Task: estimate the ML-r2SCAN with HSE06 band edges result for a vacant germanium site in sodium germanide NaGe2 (space group C2/m, monoclinic) (growth conditions most conducive to defect formation) (remark: further charges may be stable).
Answer: formation energy with the Fermi level at midgap 1.12 eV

Q: What does ML-r2SCAN with HSE06 band edges give for a vacant oxygen site in Sb8O(NO3)(PO4)7 (space group Cm, monoclinic) (growth conditions most conducive to defect formation) (remark: further charges may be stable)?
A: The formation energy with the Fermi level at midgap is 1.32 eV.

Q: What does ML-r2SCAN with HSE06 band edges give for Sr vacancy in SrF2 (space group Pnma) (in the growth that favours it most) (remark: further charges may be stable)?
A: The formation energy with the Fermi level at midgap is -1.69 eV.

Q: What does an ML model of the study of a defect (r2SCAN+rVV10, against HSE06's band edges) give for interstitial H in Ca2CuZn2P3 (space group P63/mmc) (remark: further charges may be stable)?
A: The defect formation enthalpy at mid-gap E_F under the growth conditions most favourable to the defect is 0.91 eV.

Task: estimate the ML model of the study of a defect (r2SCAN+rVV10, against HSE06's band edges) result for hydrogen at an interstitial site in strontium scandium telluride SrSc2Te4 (space group P2/m, monoclinic) (remark: further charges may be stable).
Answer: defect formation enthalpy at mid-gap E_F under the growth conditions most favourable to the defect 1.65 eV

Task: estimate the ML model of the study of a defect (r2SCAN+rVV10, against HSE06's band edges) result for a tin dopant on a lanthanum site in La2GeTe4 (space group C2/m, monoclinic) (remark: further charges may be stable).
Answer: defect formation enthalpy at mid-gap E_F under the growth conditions most favourable to the defect 0.35 eV

Task: estimate the ML-r2SCAN with HSE06 band edges result for a gadolinium-on-tantalum antisite defect in gadolinium tantalum oxide GdTaO4 (space group P21/c, monoclinic) (growth conditions most conducive to defect formation) (remark: further charges may be stable).
Answer: formation energy with the Fermi level at midgap 0.64 eV

Q: What does ML-r2SCAN with HSE06 band edges give for a magnesium dopant on a zinc site in kesterite Ag2ZnSnTe4 (growth conditions most conducive to defect formation) (remark: further charges may be stable)?
A: The formation energy with the Fermi level at midgap is 0.06 eV.